Estimates for ideal, clean interfaces

Calculations on a Cmcm TlI(010)/P4̄2₁m AgYTe₂(101) stack with estimated r²SCAN+rVV10 yield a work per unit area to separate the interface into two free surfaces of 0.41 J m-2.

Calculations on a Cmcm YGe(111)/Fm3̄m Rh₂P(111) stack with estimated r²SCAN+rVV10 yield a work per unit area to separate the interface into two free surfaces of 2.54 J m-2.

Calculations on a Pm3̄m MgAg(110)/Fm3̄m Na₂Se(111) stack with estimated r²SCAN+rVV10 (remark: this method failed a lab check: work of separation) yield a work per unit area to separate the interface into two free surfaces of 0.4 J m-2.

With estimated r²SCAN+rVV10, we obtain for Fd-3m Si(111) on Immm K2PtS2(011) a work per unit area to separate the interface into two free surfaces of 0.82 J m-2.